{"formula": "glassy 89SiO2–11HfO2 (mol%)", "xc": "ML-r2SCAN+rVV10", "remark": "a learned potential made the glass", "elastic modulus [GPa]": 69}
{"formula": "glassy As50Ge30Sb20", "xc": "ML-r2SCAN+rVV10", "remark": "a learned potential made the glass", "elastic modulus [GPa]": 42}